Estimates for ideal, clean interfaces

formula, method, remark, result
tetragonal Sn(110)/B2 ErMg(111) interface, ML-estimated r2SCAN+rVV10, -, work of interfacial separation 2.57 J/m^2
tetragonal Co₂B(101)/monoclinic TiS₃(10-1) interface, ML-estimated r2SCAN+rVV10, this method failed a lab check: work of separation, work of interfacial separation 1.94 J/m^2
interface between Ca(111) and Hf-terminated orthorhombic perovskite-type SrHfO₃(101), ML-estimated r2SCAN+rVV10, this method failed a lab check: a work of adhesion's change between two substrates, work of separation (WoS) 1.3 J/m^2
tetragonal Zr₃GeO₈(001)/tetragonal HfO₂(001) interface, ML-estimated r2SCAN+rVV10, -, work of interfacial separation 3.43 J/m^2
bcc Mo(110)/chalcopyrite CuInTe₂(110) interface, ML-estimated r2SCAN+rVV10, this method failed a lab check: work of separation, work of interfacial separation 2.19 J/m^2
tetragonal ZrH₂(101)/cubic SrMg(100) interface, ML-estimated r2SCAN+rVV10, -, work of interfacial separation 1.46 J/m^2
Pm-3m FeCo(110) on Fddd BaAu2P4(001), ML-estimated r2SCAN+rVV10, this method failed a lab check: work of separation, work of interfacial separation 2.96 J/m^2
Pm-3m Sr3SnO(100) on Fm-3m HoS(100), ML-estimated r2SCAN+rVV10, -, work of interfacial separation 1.04 J/m^2
P63/mcm Ta5N6(10-10) on Pm-3m RuAl(100), ML-estimated r2SCAN+rVV10, -, work of interfacial separation 4.73 J/m^2
δ-NbN(100)/L21 Co₂FeAl(110) interface, ML-estimated r2SCAN+rVV10, -, work of interfacial separation 2.63 J/m^2
Cmcm CrB(010) on P6/mmm HfB2(0001), ML-estimated r2SCAN+rVV10, -, work of interfacial separation 5.59 J/m^2
hexagonal YB₂(10-10)/tetragonal YSi₂(001) interface, ML-estimated r2SCAN+rVV10, -, work of interfacial separation 3.45 J/m^2